Estimates, from a fitted model

For each compound: ML-estimated coefficient of thermal conductivity [W/(m K)]; ML-estimated bulk modulus [GPa]; ML-estimated formation enthalpy per atom [eV/atom]; ML-estimated volume per atom [Å³]; ML-estimated shear modulus [GPa]
PRhO4 | 12, 85, -1.8, 11.41, 60
Bi1.96Tm0.04Te4O11 | 1.2, 44.5, -1.2, 15.48, 25.5
P0.99Sb0.01 | 19, 26.0, -0.02, 19.92, 21.0
NiAs3 | 16, 109, -0.19, 17.59, 54
Lu3B5O12 | 9, 201, -3.2, 9.51, 108
SrFeAs6Br2O20 | 2.6, 53, -1.4, 14.70, 26.0
Rb2LaBr5 | 0.60, 16.3, -2.2, 35.8, 8.1
Ba4Zr3O10 | 2.8, 137, -3.6, 15.71, 77
CeCuP2 | 5.6, 98, -1.0, 18.40, 53
Rb2Sc2Ga2O7 | 2.8, 93, -2.8, 14.65, 46.6
Cd0.84Y0.16O | 3.1, 138, -1.8, 13.63, 47.5
TlAg9S5 | 0.22, 54, -0.14, 20.3, 12.8
Ba1.1La0.001F1.9 | 10, 55, -4.1, 20.6, 23.4
Er2Lu2Fe2Si6O21 | 4.8, 162, -3.2, 11.80, 68
MgSnAs2 | 5.6, 54, -0.37, 27.1, 23.6
Fm-3m Cd0.8Mg0.2O | 5.5, 147, -1.7, 12.30, 57